Machine-learning estimates, not calculations

In2O3 (space group Ia-3), carbon interstitial migration, bixbyite, +2 charge state by ML-DFT-r2SCAN => migration barrier 1.56 eV
Y2O3 (space group Ia-3), nitrogen interstitial migration, bixbyite, -1 charge state by surrogate DFT-HSE06 => migration barrier 1.7 eV